Machine-learning estimates for materials that may not exist (not first-principles results):

| Compound | Space group | System | Functional | Surface energy per unit area [J/m^2] |
|---|---|---|---|---|
| Y6CeSi2N2 | P42/m | (121)-oriented surface | ML-r2SCAN+D4 | 1.19 |